Estimates, from a fitted model

Columns: ML-estimated E_g [eV]; ML-estimated thermal conductivity [W/(m K)]; ML-estimated volume per atom [Å³]
TbPb6BrO7 | 2.62, 1.0, 20.6
Tl0.9In0.9Ge0.1Se2 | 1.70, 0.44, 28.2
Li0.18Cu0.02ZnP2 | 1.86, 4.3, 19.24
SrLi2ZrS4 | 3.03, 2.0, 20.9
FeAg0.96K0.04O2 | 1.84, 4.2, 12.58
Sm0.6Nd0.4NbO4 | 4.60, 2.3, 13.17
CsSmCdS3 | 3.11, 1.0, 28.8
KIn0.9Al0.1S2 | 3.07, 1.5, 27.2